Surrogate-model predictions for possibly hypothetical materials

Within ML-HSE06, a Sb-for-Te substitution in orthorhombic Cd4Te3S (Pmm2, #25) (remark: further charges may be stable) is found to have a trap level E_t − E_v (0/1+) of 0.09 eV. Antisite Co on the Ca sublattice in orthorhombic Ba3Ca4CoIrO10 (Pnnm, #58) was studied in ML-r2SCAN with HSE06 band edges (remark: further charges may be stable), where its trap level E_t − E_v (0/1+) equals 0.95 eV. Within ML-r2SCAN+rVV10 with HSE06 band edges, a vanadium-for-Mg substitution in tetragonal Mg2TeSe (I-42d, #122) (remark: further charges may be stable) is found to have a trap level E_t − E_v (0/1+) of 1.40 eV. Within ML-HSE06, Pm on Ba's site in Ba2Mg(BO3)2 (R-3m) (remark: further charges may be stable; 4f levels left out) is found to have a trap level E_t − E_v (0/1+) of 4.95 eV. Antisite Cd on the Ag sublattice in monoclinic Ag2Cd3F8 (C2/m, #12) was studied in ML-HSE06 (remark: further charges may be stable), where its trap level E_t − E_v (0/1+) equals 2.93 eV. A Zr-for-Lu substitution in monoclinic lutetium pyrosilicate (Lu2Si2O7) (P21/m, #11) was studied in ML-HSE06 (remark: further charges may be stable), where its trap level E_t − E_v (0/1+) equals 5.30 eV. Be on Ba's site in BaBeO2 (I-42d) was studied in ML-DD-RSH-CAM (remark: further charges may be stable), where its trap level E_t − E_v (0/1+) equals 1.69 eV. Within ML-r2SCAN with HSE06 band edges, a F-for-O substitution in rhombohedral AlIn3SiO8 (R-3, #148) (remark: further charges may be stable) is found to have a trap level E_t − E_v (0/1+) of 3.74 eV. Within ML-r2SCAN with HSE06 band edges, a F-for-O substitution in cubic mercuric oxide (HgO) (Fm-3m, #225) (remark: further charges may be stable) is found to have a trap level E_t − E_v (0/1+) of 0.62 eV. A F-for-O substitution in monoclinic Ba2CaMoO6 (P21/c, #14) was studied in ML-r2SCAN with HSE06 band edges (remark: further charges may be stable), where its trap level E_t − E_v (0/1+) equals 3.02 eV. Within ML-HSE06, a Cl-for-Se substitution in tetragonal Ag2BeGeSe4 (I-4, #82) (remark: further charges may be stable) is found to have a trap level E_t − E_v (0/1+) of 1.15 eV. V on W's site in WS2 (P63/mmc) was studied in ML-r2SCAN+rVV10 with HSE06 band edges (remark: further charges may be stable), where its trap level E_t − E_v (0/1+) equals 0.01 eV. Within ML-DD-RSH-CAM, As vacancy in ScGa3As4 (Cm) (remark: further charges may be stable) is found to have a trap level E_t − E_v (0/1+) of 0.97 eV. Within ML-HSE06, a Cl-for-S substitution in monoclinic mercury(II) thiocyanate (Hg(SCN)2) (C2/m, #12) (remark: further charges may be stable) is found to have a trap level E_t − E_v (0/1+) of 1.55 eV. Within ML-r2SCAN with HSE06 band edges, Ta on Ti's site in La6TiGe2S14 (P3) (remark: further charges may be stable) is found to have a trap level E_t − E_v (0/1+) of 1.23 eV. Within ML-DD-RSH-CAM, a F-for-Te substitution in rhombohedral Bi2TeS2 (R3m, #160) (remark: further charges may be stable) is found to have a trap level E_t − E_v (0/1+) of 1.13 eV. Si on Al's site in GaAl2As3 (Cc) was studied in ML-DD-RSH-CAM (remark: further charges may be stable), where its trap level E_t − E_v (0/1+) equals 2.17 eV. A P-for-N substitution in orthorhombic InGa2N3 (Cmc21, #36) was studied in ML-r2SCAN with HSE06 band edges (remark: further charges may be stable), where its trap level E_t − E_v (0/1+) equals 0.44 eV. Within ML-r2SCAN+rVV10 with HSE06 band edges, H at an interstitial site in sulvanite-type copper tantalum telluride (remark: further charges may be stable) is found to have a trap level E_t − E_v (0/1+) of 0.53 eV. A Te-for-As substitution in cubic cobalt triarsenide (CoAs3) (Im-3, #204) was studied in ML-r2SCAN with HSE06 band edges (remark: further charges may be stable), where its trap level E_t − E_v (0/1+) equals 0.43 eV. Antisite P on the Ba sublattice in orthorhombic Ba6PaSiP7 (Amm2, #38) was studied in ML-r2SCAN with HSE06 band edges (remark: further charges may be stable), where its trap level E_t − E_v (0/1+) equals 0.84 eV. A F-for-Se substitution in orthorhombic Nb2Pd3Se8 (Pbam, #55) was studied in ML-DD-RSH-CAM (remark: further charges may be stable), where its trap level E_t − E_v (0/1+) equals 0.59 eV. Within ML-r2SCAN with HSE06 band edges, an Al-for-Zn substitution in trigonal Zn3SeS2 (P-3m1, #164) (remark: further charges may be stable) is found to have a trap level E_t − E_v (0/1+) of 1.59 eV. Within ML-r2SCAN+rVV10 with HSE06 band edges, a Br-for-S substitution in monoclinic barium disulfide (BaS2) (C2/c, #15) (remark: further charges may be stable) is found to have a trap level E_t − E_v (0/1+) of 1.51 eV. A Rh-for-Al substitution in tetragonal AgMg2AlTe4 (I-42m, #121) was studied in ML-r2SCAN+rVV10 with HSE06 band edges (remark: further charges may be stable), where its trap level E_t − E_v (0/1+) equals 0.56 eV. Within ML-HSE06, a Mg-for-Na substitution in tetragonal CsNaTe (P4/nmm, #129) (remark: further charges may be stable) is found to have a trap level E_t − E_v (0/1+) of 2.89 eV. Zr on Bi's site in Sm3Au3Bi4 (I-43d) was studied in ML-HSE06 (remark: further charges may be stable; 4f levels left out), where its trap level E_t − E_v (0/1+) equals 0.40 eV. Within ML-HSE06, F on S's site in ScPS3 (P-31m) (remark: further charges may be stable) is found to have a trap level E_t − E_v (0/1+) of 1.31 eV. Within ML-r2SCAN with HSE06 band edges, a F-for-O substitution in rhombohedral Ga3AlO6 (R-3, #148) (remark: further charges may be stable) is found to have a trap level E_t − E_v (0/1+) of 5.22 eV. Within ML-r2SCAN+rVV10 with HSE06 band edges, a native P interstitial in tetragonal strontium phosphide (Sr3P2) (I-42d, #122) (remark: further charges may be stable) is found to have a trap level E_t − E_v (0/1+) of 0.65 eV. A Te-site vacancy in monoclinic Al6Te7 (P21/m, #11) was studied in ML-HSE06 (remark: further charges may be stable), where its trap level E_t − E_v (0/1+) equals 0.23 eV. Antisite O on the Se sublattice in triclinic TbTiCr4SeO13 (P-1, #2) was studied in ML-r2SCAN with HSE06 band edges (remark: further charges may be stable; 4f levels left out), where its trap level E_t − E_v (0/1+) equals 1.01 eV.